Estimated by a model fitted to DFT

crystal	space group	case	theory	remark	result
monoclinic HfO2	-	complex of the Cd-on-Hf substitution and P substituting for Hf at nearest-neighbour separation	estimated HSE06	shallow levels aren't counted	energy of the -3/-5 transition below the conduction band bottom 0.21 eV
4H-SiC	-	O_C-Zn_C complex	estimated HSE06	-	binding energy (attraction positive) for O_C(+2) + Zn_C(0) → O_C–Zn_C(+2) 1.02 eV
diamond	-	Cu on C's site next to S on C's site	ML-estimated HSE06	shallow levels aren't counted	transition level above valence band (+1/0) 1.87 eV
cubic In2O3	-	first-neighbour pair formed by W on the In sublattice and Be occupying one In site	ML-HSE06	-	binding energy of the complex formed via Be_In(-1) + W_In(+3) → Be_In–W_In(+2) 1.45 eV
theta-Al2O3	-	nearest-neighbour pair of one Be atom in place of a host Al atom and interstitial F	estimated HSE06	-	binding energy (positive if they attract) (between neutral defects) 1.26 eV
α-quartz GeO2	-	Al_Ge-S_O complex	surrogate HSE06	shallow levels aren't counted	transition level above valence band (+1/0) 2.22 eV
ZrO2	P42/nmc	Pt(i) with charge 0, tetragonal	ML-r2SCAN	-	long-range migration barrier 1.44 eV
β-Si3N4	-	Si monovacancy and In substituting for Si on neighbouring sites	surrogate HSE06	-	neutral-state association energy 1.59 eV
2H-MoS2	P63/mmc	Y_Mo-Ni_i complex	surrogate HSE06	-	binding energy (positive if they attract) (between neutral defects) 1.5 eV
diamond cubic Si	-	Zn_Si-Fe_i complex	estimated HSE06	-	defect-pair binding energy for Zn_Si(-2) + Fe_i(+1) → Zn_Si–Fe_i(-1) 1.3 eV
AlAs	-	vanadium hopping between interstitial positions, singly positive	estimated hybrid DFT (HSE06)	-	migration barrier 1.18 eV
rock-salt MgO	-	Sr atom occupying a Mg site beside an As_O substitution	ML-HSE06	-	complex binding energy, As_O(-1) + Sr_Mg(0) → As_O–Sr_Mg(-1) 0.11 eV
HfZrO4	Pc	single As atom replacing Zr as a nearest neighbour of Mg occupying one Hf site, an ordered alloy	surrogate HSE06	-	binding energy (positive if they attract) (Fermi level at the host's own trapped hole's level) 0.29 eV
zinc-blende GaP	F-43m	Ti on Ga's site next to interstitial Co	ML-predicted HSE06	-	binding energy (positive if they attract) (Ti_Ga(0) + Co_i(+1) → Ti_Ga–Co_i(+1)) 0.33 eV
zinc blende BN	-	pair made of a vanadium interstitial defect and a strontium dopant on a boron site	ML-predicted HSE06	-	E_bind (Sr_B^{1-} + vanadium_i^{0} -> (Sr_B-vanadium_i)^{1-}, > 0 is attractive) 1.23 eV
zircon-type ZrSiO4	-	Zn_Si-Cu_i pair	ML-predicted HSE06	-	binding energy (positive if they attract) (Zn_Si(-1) + Cu_i(+2) → Zn_Si–Cu_i(+1)) 1.95 eV